Surrogate-model predictions

ML-HSE predicts that Cd on Hf's site next to Sr on Hf's site in monoclinic HfO2 (P21/c) has a binding energy for Fermi level at the host's own trapped hole's level (positive means attraction) of 0.3 eV.

ML-HSE predicts that F on C's site next to interstitial C in 4H-SiC (P63mc) (remark: shallow levels aren't counted) has a (0/-) CTL below the CBM of 0.51 eV.

ML-estimated HSE predicts that Co in an interstitial position complexed with Te substituting for P (Co_i–Te_P) in zinc-blende InP has a binding energy for neutral defects (positive means attraction) of -0.35 eV.

ML-HSE predicts that Re substituting for Si complexed with Li substituting for Si (Re_Si–Li_Si) in β-Si3N4 has a binding energy for neutral defects (positive means attraction) of 3.89 eV.

surrogate HSE gives the Fe–vacancy pair moving on the C sublattice in diamond-cubic C (charge state +1) a migration barrier of 8.36 eV.

ML-HSE predicts that a substitutional Zn impurity complexed with a substitutional Pd impurity (Zn_Ge–Pd_Ge) in diamond-cubic Ge (remark: shallow levels aren't counted) has a (-/2-) CTL above the VBM of 0.56 eV.

ML-predicted HSE gives Se substituting for O complexed with O on the Zr site (Se_O–O_Zr) in m-ZrO2 (remark: shallow levels aren't counted) a (5+/4+) CTL above the VBM of 0.28 eV.

estimated HSE gives Ti on Ga's site next to interstitial C in beta-Ga2O3 (C2/m) a binding energy for Fermi level at the host's own trapped hole's level (positive means attraction) of -0.78 eV.

estimated HSE predicts that Sc substituting for Mg complexed with C substituting for O (Sc_Mg–C_O) in B1 MgO (remark: shallow levels aren't counted) has a (+/0) CTL above the VBM of 2.64 eV.

ML-predicted HSE predicts that vanadium in an interstitial position complexed with Cl substituting for S in zinc-blende ZnS has a binding energy for (Cl_S-vanadium_i)[0] from Cl_S[+] + vanadium_i[-] (positive means attraction) of 0.88 eV.

ML-r²SCAN predicts that Ge_i diffusion in rhombohedral TaLiO3 (charge state -2) has a migration barrier of 0.99 eV.

ML-estimated HSE predicts that Ge migration by the interstitial mechanism in GaP (F-43m) (zinc-blende, charge +2) has a migration barrier of 1.43 eV.

ML-predicted HSE gives S substituting for O complexed with Ni substituting for Ge (S_O–Ni_Ge) in argutite (GeO2) (remark: shallow levels aren't counted) a (2+/0) CTL above the VBM of 1.32 eV.

ML-estimated HSE gives Cl on As's site next to Zn on Ga's site in zinc-blende GaAs (F-43m) a binding energy for neutral defects (positive means attraction) of 1.73 eV.

ML-HSE predicts that Ti substituting for Zn complexed with Ga substituting for Zn (Ti_Zn–Ga_Zn) in zinc-blende ZnSe (F-43m, no. 216) has a binding energy for (Ga_Zn-Ti_Zn)[+] from Ga_Zn[+] + Ti_Zn[0] (positive means attraction) of 0.16 eV.

ML-predicted HSE gives Sn substituting for Al complexed with C substituting for N (Sn_Al–C_N) in wurtzite AlN (remark: shallow levels aren't counted) a (0/2-) CTL above the VBM of 5.26 eV.